monoclinic SrSeO3 (strontium selenite) (space group #11), rubidium dopant on a strontium site, at the chemical potential limit most favorable to the defect / ML-r²SCAN with HSE06 band edges (remark: further charges may be stable) / defect formation energy at mid-gap -0.2 eV
amorphous Al47Ta33B20 oxide / ML-r²SCAN+rVV10 (remark: a learned potential made the glass) / density 5.0 g/cm^3
melt-quenched amorphous Al12.3Sn10.5Si8.3In5.1O63.8 / ML-r²SCAN+rVV10 (remark: a learned potential made the glass) / density 4.6 g/cm^3
trigonal Mg2Al2Se5 (space group #164) / ML-r²SCAN+rVV10 / κL (avg., isotopically pure, 300 K, r2SCAN-BTE) 6 W/mK
La2AlWN5 (space group P1) / ML-r2SCAN meta-GGA / CBM effective mass 1.1 mₑ
tetragonal Na4Sr2Zn11AgPt2 (space group #123) / ML-r2SCAN meta-GGA / shear modulus μ 17 GPa
amorphous Si22Te61Se17 / ML-r²SCAN with HSE06's shift (remark: a learned potential made the glass; this method failed a lab check) / estimated Eg (Tauc) 0.9 eV
a-SiO2/a-HfO2 interface with Cs–Ag oxide interlayer (cation ratio 75:25) / ML-r2SCAN meta-GGA (remark: a learned potential made the glass; this method failed a lab check; the HfO2 is largely crystalline) / shift in threshold voltage -2.02 V
(001) triclinic TbSm2Co4B3Pd8 surface (space group #1) / ML-r2SCAN meta-GGA / surface formation energy 1.6 J/m^2
P solute in Al at 500 K / ML-r2SCAN meta-GGA / Gibbs free energy of grain boundary segregation -0.6 eV
orthorhombic ZrGe2B12 (space group #74) / ML-r²SCAN+rVV10 / bulk modulus B 179 GPa
tetragonal SmCu2Si2 (space group #139) / ML-r2SCAN meta-GGA / shear modulus μ 81 GPa
Cr2VCu2O12 (space group Pbcn) / ML-r2SCAN meta-GGA / bulk modulus B 32 GPa
Al0.625Ga0.375As0.875Sb0.125/GaAs on In0.375Al0.625As(001) / ML-HSE06 with spin–orbit coupling (remark: this method failed a lab check) / conduction-band offset (GaAs minus Al0.625Ga0.375As0.875Sb0.125) -0.5 eV
Bi12GeSe20 (space group I23), interstitial Ge, in the growth that favours it most / ML-r²SCAN with HSE06 band edges (remark: further charges may be stable) / defect formation energy at mid-gap 0.7 eV
trigonal Y11Zn2Te3S (space group #164) / ML-r²SCAN+rVV10 / enthalpy of formation -0.9 eV/atom